A fitted model's guesses for materials that may not exist:

We ran an ML model of a dielectric-dependent hybrid + SOC on KTa0.25Nb0.75O3/KTa0.75Nb0.25O3, (001) orientation, at the in-plane lattice constant of LaAl0.25Sc0.75O3 (remark: this method failed a lab check) and found that its valence band offset ΔEv (positive if lower in KTa0.75Nb0.25O3) is 0.1 eV. We ran ML-r2SCAN+rVV10 on BaLa4Te5 [C2/m] and found that its formation energy from the elements is -1.9 eV/atom. We ran ML-r²SCAN on the (001) facet of LiBaGdS3 [Cmcm] and found that its specific surface energy is 0.6 J/m^2. When Li2TeS4 [P4_122] is calculated with ML-r2SCANh (remark: without LO-TO splitting), the top zone-centre optical mode is 412 cm^-1.